Predictions of a model fitted to DFT (not first-principles results).

[ML-DFT (r2SCAN)] hexagonal Hf5Mg2Te6 (No. 189) (remark: without LO-TO splitting): maximum zone-center phonon frequency (no LO-TO splitting) = 256 cm-1